README: all listed values are machine-learned estimates of what the stated method would give and should not be cited as calculations or measurements. Some random noise has been added.

Based on ML-estimated HSE06, the total cluster binding energy for the vacancy-centred SeN2V cluster in germanium (remark: all defects neutral) is estimated at about 5.4 eV.
Within ML-estimated r2SCAN+rVV10, the relaxed separation work (lower of the values for leaving the impurity on the film or on the substrate) for an overlayer of La(111) on Ti2N(101) (anti-rutile structure) with H at 13.2 atoms per nm² at the buried interface (remark: this method has passed no lab check, and failed one on pairs that react) comes to 2.31 J/m2.
Next is an interstitial Na atom at the interface that SiGe(001) forms with TiN (remark: an idealized interface), where ML-estimated r2SCAN puts the interfacial segregation energy at about -1.8 eV.
If ML-estimated r2SCAN+rVV10 is used for the Pd(001)/Li3PO4(010) (lithiophosphate structure) stack with 3.4 S atoms per square nanometre between the layers (remark: this method failed a lab check: a work of adhesion's change between two substrates), the resulting relaxed work of adhesion is about 0.55 J/m².
At the ML-estimated r2SCAN level, the segregation energy per atom (most stable interface position minus a position inside the semiconductor) for a single Sc interstitial in the interfacial region of CuGa2 (relaxed from COD 1524302)/Si(111) (remark: an idealized interface) is -2.3 eV.
This section concerns Zr occupying one Ge site adjacent to the Cl interstitial in Ge, whose pair dissociation energy (energy needed to split the neutral pair into isolated neutral defects) in ML-estimated HSE06 is about 2.2 eV.
[ML-estimated HSE06] The neutral-state binding energy for a single C atom replacing S and Mg substituting for Mo on neighbouring sites in monolayer MoS2 is 1.4 eV.
Method: ML-estimated HSE06; property: neutral-pair binding energy; structure: interstitial Au with an extra Pd atom between lattice sites as its nearest neighbour in Ge (Fd-3m); value: 1.0 eV.
Within ML-estimated HSE06, the binding energy (separated minus paired, all defects neutral) for an extra Cl atom on the monolayer paired with an extra Mn atom on the monolayer at nearest-neighbour distance in monolayer MoSe2 comes to 2.60 eV.
Here the interfacial work of separation for Pb(001) deposited over 10.8 C atoms per square nanometre on TaSi2(10-11) (C40 structure) (remark: this method has passed no lab check, and failed one on pairs that react) is given by ML-estimated r2SCAN+rVV10 as 1.08 J/m2.
ML-estimated HSE06 | monolayer MoTe2 with a single Fe adatom sitting right next to one Au atom adsorbed on the sheet | binding energy (drop in energy from two distant neutral defects to one neutral pair) | 1.3 eV
The segregation energy (dopant energy at the best interface site minus that inside the semiconductor) obtained with ML-estimated r2SCAN for NiGe on SiGe(001) with the Te_Si substitutional defect at the interface (remark: an idealized interface) is -2.23 eV.
